Surrogate-model predictions

* P63/mmc Zr(0001) on Fm-3m Cs2ZrCl6(111): ML-predicted r2SCAN+rVV10 (remark: this method failed a lab check: work of separation) W$_{sep}$ 0.6 J/m2
* P4/mmm PdHg(110) on I41md NbAs(103): ML-predicted r2SCAN+rVV10 W$_{sep}$ 1.7 J/m2
* cubic AlP (110) grown on hexagonal CuScO$_{2}$ (11$\bar{2}$0): ML-predicted r2SCAN+rVV10 W$_{sep}$ 1.3 J/m2
* orthorhombic YGe (010) grown on L21 Co$_{2}$FeAl (110): ML-predicted r2SCAN+rVV10 W$_{sep}$ 2.9 J/m2
* bcc Mo (110) grown on hexagonal MgB$_{2}$ (10$\bar{1}$0): ML-predicted r2SCAN+rVV10 W$_{sep}$ 5.2 J/m2
* cubic YH$_{2}$ (111) grown on trigonal CaI$_{2}$ (0001): ML-predicted r2SCAN+rVV10 (remark: this method failed a lab check: work of separation) W$_{sep}$ 0.2 J/m2
* cubic Laves phase YPt$_{2}$ (111) grown on rhombohedral Bi$_{2}$Se$_{3}$ (0001): ML-predicted r2SCAN+rVV10 (remark: this method failed a lab check: work of separation) W$_{sep}$ 2 J/m2
* α-Th (100) grown on orthorhombic Pt$_{2}$Ge$_{3}$ (100): ML-predicted r2SCAN+rVV10 W$_{sep}$ 3.6 J/m2